Estimates for ideal, clean interfaces

surrogate r2SCAN+rVV10 gives BeS(110) covered by rhombohedral Ga2O3(01-12) a work of separation of 1.6 J/m².